Surrogate-model predictions

ML-r²SCAN+rVV10 gives a CuAu3 (100)/MgF2 (100) junction (remark: this method failed a lab check: work of separation) a W_sep of 0.39 J/m².
ML-r²SCAN+rVV10 gives a PtSi (101)/Ba2HfS4 (110) junction (remark: this method failed a lab check: work of separation) a W_sep of 1.19 J/m².
ML-r²SCAN+rVV10 gives an IrGe (011)/Nb4N5 (100) junction a W_sep of 1.94 J/m².
ML-r²SCAN+rVV10 gives Fm-3m ZrC(100) on Pm-3m Ni3Si(111) a W_sep of 2.87 J/m².
ML-r²SCAN+rVV10 gives Pm-3m LaMg(100) on I41/amd YSi2(001) a W_sep of 2.68 J/m².
ML-r²SCAN+rVV10 gives Fm-3m CaF2(110) on P42/mnm MgH2(110) a W_sep of 0.72 J/m².
ML-r²SCAN+rVV10 gives a NdTe (100)/Ta5B6 (010) junction a W_sep of 2.44 J/m².
ML-r²SCAN+rVV10 predicts that P6/mmm AlB2(10-12) on Im-3m Fe(110) has a W_sep of 4.19 J/m².
ML-r²SCAN+rVV10 predicts that a CoPt (001)/CoSi2 (111) junction has a W_sep of 3.97 J/m².
ML-r²SCAN+rVV10 gives a MoP2 (111)/Cs (111) junction a W_sep of 0.86 J/m².
ML-r²SCAN+rVV10 gives a Ta (110)/Fe (100) junction a W_sep of 5.07 J/m².
ML-r²SCAN+rVV10 predicts that a ZrGe (001)/InGaSb2 (100) [zincblende (110)] junction (remark: this method failed a lab check: work of separation) has a W_sep of 1.2 J/m².
ML-r²SCAN+rVV10 predicts that a BeSe (100)/Ca2ZnN2 (001) junction has a W_sep of 2.02 J/m².
ML-r²SCAN+rVV10 predicts that a Mo2B (001)/SrRuO3 (010) junction has a W_sep of 5.58 J/m².
ML-r²SCAN+rVV10 gives the HfSiO4 (101)–Au (001) interface (remark: this method failed a lab check: a work of adhesion's change between two substrates) a W_sep of 0.95 J/m².
ML-r²SCAN+rVV10 gives an Ir (110)/WN (0001) junction a W_sep of 6.37 J/m².
ML-r²SCAN+rVV10 gives a PdHg (111)/Ca4Bi2O (001) junction (remark: this method failed a lab check: work of separation) a W_sep of 1.39 J/m².
ML-r²SCAN+rVV10 predicts that Pm-3m AuZn(111) on P213 PtAl(111) has a W_sep of 2.89 J/m².
ML-r²SCAN+rVV10 predicts that a CrB (111)/Ca (111) junction has a W_sep of 2.51 J/m².
ML-r²SCAN+rVV10 predicts that a Ni2B (101)/Sc2C (0001) junction has a W_sep of 3.95 J/m².
ML-r²SCAN+rVV10 predicts that a Cs2O (0001)/NaBiO3 (0001) junction has a W_sep of 0.76 J/m².
ML-r²SCAN+rVV10 gives a CoB (210)/LaPb3 (100) junction a W_sep of 2.32 J/m².
ML-r²SCAN+rVV10 predicts that a NbRh3 (100)/tetragonal YSi2 (001) junction has a W_sep of 5.96 J/m².
ML-r²SCAN+rVV10 predicts that a ZrSi2 (021)/Ni2Si (101) junction has a W_sep of 3.43 J/m².
ML-r²SCAN+rVV10 predicts that I-43m Pd16S7(110) on R-3m KSmS2(10-14) (remark: this method failed a lab check: work of separation) has a W_sep of 1.19 J/m².
ML-r²SCAN+rVV10 predicts that an YCuO2 (11-20)/Ba2CaWO6 (001) junction has a W_sep of 1.61 J/m².
ML-r²SCAN+rVV10 predicts that a LaZn (110)/Mo3B2 (201) junction has a W_sep of 3.04 J/m².
ML-r²SCAN+rVV10 predicts that a TaB2 (0001)/Y2C (10-14) junction has a W_sep of 3.09 J/m².
ML-r²SCAN+rVV10 gives a NbIr (100)/YOF (0001) junction (remark: this method failed a lab check: work of separation) a W_sep of 0.86 J/m².
ML-r²SCAN+rVV10 predicts that the ReO3 (110)–CuZn (110) interface (remark: this method has passed no lab check, and failed one on pairs that react) has a W_sep of 1.09 J/m².
ML-r²SCAN+rVV10 predicts that Fm-3m Pt(100) on C2/c PrNbO4(22-1) (remark: this method failed a lab check: work of separation) has a W_sep of 1.5 J/m².
ML-r²SCAN+rVV10 predicts that Ca(111) on MoB2(01−12) (rhombohedral MoB2 structure) (remark: this method has passed no lab check, and failed one on pairs that react) has a W_sep of 2.36 J/m².